Output of a DFT surrogate for possibly hypothetical materials (not simulated directly).

[an ML model of the study of adsorption in HSE06 (starting from r²SCAN's structures)] RhRuNiCr (012) surface (Pmmm, orthorhombic): Ead of H using HSE06 = -0.82 eV
[ML-PBEsol] NiFe₈ (I4/mmm, tetragonal): intrinsic resistivity at 300 K = 8.6 micro-ohm cm
[ML-r²SCAN] film of TaSi on a-HfSiO₄ (remark: a learned potential made the glass; this method failed a lab check): effective gate work function φm,eff = 4.34 eV
[ML-r²SCAN+rVV10] HgBe₃MgSeS₄ (I4̄m2, tetragonal): κL (avg., isotopically pure, 300 K, r2SCAN-BTE) = 6.3 W m⁻¹ K⁻¹